Estimates from a network trained on simulations for possibly hypothetical materials (not calculations):

Task: estimate the ML-r2SCAN with HSE06 band edges result for Al vacancy in CaSr2AlO4F (I4/mcm) (in the growth that favours it most) (remark: further charges may be stable).
Answer: defect formation energy of the +1 charge state for EF at the valence band edge 2.55 eV

Q: What does ML-r2SCAN with HSE06 band edges give for a vanadium atom occupying a magnesium lattice site in wurtzite-derived Mg2PN3 (under the most favorable growth conditions for the defect) (remark: further charges may be stable)?
A: The defect formation energy of the +1 charge state for EF at the valence band edge is -0.78 eV.

Task: estimate the ML-r2SCAN with HSE06 band edges result for the point defect H_i in SrTiTeO6 (P312) (under the most favorable growth conditions for the defect) (remark: further charges may be stable).
Answer: defect formation energy of the +1 charge state for EF at the valence band edge -2.17 eV

Q: What does ML-r2SCAN with HSE06 band edges give for the point defect P_Si in moly disilicide (P6222) (under the most favorable growth conditions for the defect) (remark: further charges may be stable)?
A: The defect formation energy of the +1 charge state for EF at the valence band edge is 0.92 eV.

Q: What does ML-r2SCAN with HSE06 band edges give for Lu vacancy in LuAl3(BO3)4 (Cmmm) (in the growth that favours it most) (remark: further charges may be stable)?
A: The defect formation energy of the +1 charge state for EF at the valence band edge is 5.90 eV.

Task: estimate the ML-r2SCAN with HSE06 band edges result for F on O's site in YZnPO (R-3m) (in the growth that favours it most) (remark: further charges may be stable).
Answer: defect formation energy of the +1 charge state for EF at the valence band edge -0.21 eV

Q: What does ML-r2SCAN+rVV10 with HSE06 band edges give for the point defect Ni_Ge in Ga2GeTe (I-42d) (under the most favorable growth conditions for the defect) (remark: further charges may be stable)?
A: The defect formation energy of the +1 charge state for EF at the valence band edge is 2.07 eV.

Task: estimate the ML-r2SCAN+rVV10 with HSE06 band edges result for the point defect Nd_Hg in CuHg2AlTe4 (I-42m) (under the most favorable growth conditions for the defect) (remark: further charges may be stable).
Answer: defect formation energy of the +1 charge state for EF at the valence band edge 1.05 eV

Q: What does ML-r2SCAN+rVV10 with HSE06 band edges give for Co on Hg's site in Hg3SO2 (P3m1) (in the growth that favours it most) (remark: further charges may be stable)?
A: The defect formation energy of the +1 charge state for EF at the valence band edge is 0.13 eV.

Task: estimate the ML-r2SCAN+rVV10 with HSE06 band edges result for the point defect V_Sn in Mg2SnOS2 (Imm2) (under the most favorable growth conditions for the defect) (remark: further charges may be stable).
Answer: defect formation energy of the +1 charge state for EF at the valence band edge 1.94 eV

Q: What does ML-r2SCAN with HSE06 band edges give for the point defect V_S in gallium monosulfide (R3m) (under the most favorable growth conditions for the defect) (remark: further charges may be stable)?
A: The defect formation energy of the +1 charge state for EF at the valence band edge is 1.71 eV.

Q: What does ML-r2SCAN+rVV10 with HSE06 band edges give for the point defect H_i in LiSrLuS3 (C2/m) (under the most favorable growth conditions for the defect) (remark: further charges may be stable)?
A: The defect formation energy of the +1 charge state for EF at the valence band edge is -0.09 eV.

Task: estimate the ML-r2SCAN with HSE06 band edges result for the point defect Se_i in MgMn2Se3 (Immm) (under the most favorable growth conditions for the defect) (remark: further charges may be stable).
Answer: defect formation energy of the +1 charge state for EF at the valence band edge 2.06 eV

Q: What does ML-r2SCAN+rVV10 with HSE06 band edges give for the point defect Pr_Hg in HgCdS2 (P-4m2) (under the most favorable growth conditions for the defect) (remark: further charges may be stable)?
A: The defect formation energy of the +1 charge state for EF at the valence band edge is 0.18 eV.

Task: estimate the ML-r2SCAN with HSE06 band edges result for the point defect V_Al in Y3AlS6 (Cmc21) (under the most favorable growth conditions for the defect) (remark: further charges may be stable).
Answer: defect formation energy of the +1 charge state for EF at the valence band edge 1.22 eV

Task: estimate the ML-r2SCAN+rVV10 with HSE06 band edges result for the point defect P_Se in silver selenogallate (I-42d) (under the most favorable growth conditions for the defect) (remark: further charges may be stable).
Answer: defect formation energy of the +1 charge state for EF at the valence band edge 1.43 eV

Task: estimate the ML-r2SCAN with HSE06 band edges result for the point defect Cu_Al in AgCuAl2S4 (I-42m) (under the most favorable growth conditions for the defect) (remark: further charges may be stable).
Answer: defect formation energy of the +1 charge state for EF at the valence band edge 0.59 eV

Q: What does ML-r2SCAN+rVV10 with HSE06 band edges give for the point defect Co_Mo in WMoSe4 (P-6m2) (under the most favorable growth conditions for the defect) (remark: further charges may be stable)?
A: The defect formation energy of the +1 charge state for EF at the valence band edge is 1.77 eV.

Task: estimate the ML-r2SCAN with HSE06 band edges result for the point defect Cl_S in ZrP2S6 (P42/m) (under the most favorable growth conditions for the defect) (remark: further charges may be stable).
Answer: defect formation energy of the +1 charge state for EF at the valence band edge -0.33 eV

Task: estimate the ML-r2SCAN with HSE06 band edges result for Ca on Ag's site in AgGaS2 (I-42d) (in the growth that favours it most) (remark: further charges may be stable).
Answer: defect formation energy of the +1 charge state for EF at the valence band edge -0.19 eV

Task: estimate the ML-r2SCAN+rVV10 with HSE06 band edges result for the point defect V_Al in GaAlSb2 (R3m) (under the most favorable growth conditions for the defect) (remark: further charges may be stable).
Answer: defect formation energy of the +1 charge state for EF at the valence band edge 2.49 eV

Q: What does ML-r2SCAN with HSE06 band edges give for the point defect H_i in Bi2(SnO3)3 (P21/c) (under the most favorable growth conditions for the defect) (remark: further charges may be stable)?
A: The defect formation energy of the +1 charge state for EF at the valence band edge is -1.82 eV.

Q: What does ML-r2SCAN with HSE06 band edges give for the point defect Te_In in InGa3Te4 (I422) (under the most favorable growth conditions for the defect) (remark: further charges may be stable)?
A: The defect formation energy of the +1 charge state for EF at the valence band edge is 0.96 eV.

Task: estimate the ML-r2SCAN with HSE06 band edges result for the point defect N_S in zinc monosulfide (F-43m) (under the most favorable growth conditions for the defect) (remark: further charges may be stable).
Answer: defect formation energy of the +1 charge state for EF at the valence band edge 2.97 eV